Machine-learning estimates, not calculations

crystal; functional; remark; interface separation energy [J m-2]
ZrCoBi(110) covered by Ag(100); ML-predicted r²SCAN+rVV10; this method failed a lab check: work of separation; 1.92